Learned estimates of DFT results for real and hypothetical materials

[ML-r2SCAN] PdGa2Ge (space group P63/mmc, hexagonal): Drude plasma frequency = 6.25 eV
[ML-r2SCAN] Pd2AuBi (space group P4/mmm, tetragonal): Drude plasma frequency = 5.49 eV
[ML-r2SCAN] K4Li3F10 (space group I4/mmm, tetragonal): Drude plasma frequency = 0.96 eV
[ML-r2SCAN] YPd6Au6 (space group Immm, orthorhombic): Drude plasma frequency = 4.34 eV
[ML-r2SCAN] ordered Ag2Te0.5S2.5 (space group I4/m, tetragonal): Drude plasma frequency = 3.59 eV
[ML-r2SCAN] Au5SiTe2 (space group P21/m, monoclinic): Drude plasma frequency = 3.24 eV
[ML-r2SCAN] Er5Ni3Al3Ge4 (space group Pmmn, orthorhombic): Drude plasma frequency = 2.36 eV
[ML-r2SCAN] ZrNi9In2 (space group R-3m, rhombohedral): Drude plasma frequency = 2.96 eV
[ML-r2SCAN] Ba3Ca4Ge3Pd11Pt3 (space group I4mm, tetragonal): Drude plasma frequency = 2.64 eV
[ML-r2SCAN] TiMo (space group P6/mmm, hexagonal): Drude plasma frequency = 4.97 eV
[ML-r2SCAN] FeCoPd2 (space group P4/mmm, tetragonal): Drude plasma frequency = 6.50 eV
[ML-r²SCAN+rVV10, from the Fermi surface] RbAs2O6 (space group Pbam, orthorhombic): ⟨ωp⟩ = 1.10 eV